Rough figures, taken from calculations and perturbed at random

The 1NN complex of N substituting for O with one Sr atom in place of a host Hf atom in monoclinic HfO2 was studied in approximate HSE06 (remark: N_O–Sr_Hf(0) has rearranged away from the named sites; the host may rearrange around N_O–Sr_Hf(0)), where its ε(+2/0) above the valence band maximum equals 1.86 eV.